Surrogate-model predictions

Within estimated r2SCAN, substitutional S on the Te sublattice diffusing with a Te vacancy in charge state -2 in CdTe (F-43m) (zinc-blende) is found to have a migration energy of 1.8 eV.
The interstitial Pt atom, q = +2 in zircon, ZrSiO4 was studied in ML-predicted r2SCAN, where its migration barrier equals 1.06 eV.